{"formula": "Ta3Cr/a-HfO2", "xc": "ML-r2SCAN", "remark": "a learned potential made the glass; this method failed a lab check", "effective work function [eV]": 3.75}
{"formula": "ReAl/a-HfO2", "xc": "ML-r2SCAN", "remark": "a learned potential made the glass; this method failed a lab check", "effective work function [eV]": 3.65}
{"formula": "CuOs/a-ZrO2", "xc": "ML-r2SCAN", "remark": "a learned potential made the glass; this method failed a lab check", "effective work function [eV]": 4.19}
{"formula": "crystalline Hf3ZrC4/a-SiO2", "xc": "ML-r2SCAN", "remark": "a learned potential made the glass; this method failed a lab check", "effective work function [eV]": 4.38}
{"formula": "crystalline Rh3Nb/a-ZrO2, with 4.5 O/nm² at the interface", "xc": "ML-r2SCAN", "remark": "a learned potential made the glass; this method failed a lab check", "effective work function [eV]": 4.64}
{"formula": "PtNi/a-SiO2", "xc": "ML-r2SCAN", "remark": "a learned potential made the glass; this method failed a lab check", "effective work function [eV]": 4.79}
{"formula": "Lu3Hf/a-Al2O3", "xc": "ML-r2SCAN", "remark": "a learned potential made the glass; this method failed a lab check", "effective work function [eV]": 3.41}
{"formula": "Pd3Cu/a-HfO2", "xc": "ML-r2SCAN", "remark": "a learned potential made the glass; this method failed a lab check", "effective work function [eV]": 4.79}